Surrogate-model predictions

Within ML-predicted r²SCAN+rVV10, trigonal HfTe2 (0001) on top of InSe (0001) (P-6m2) (remark: this method failed a lab check: work of separation) is found to have a work of separation of 0.27 J/m².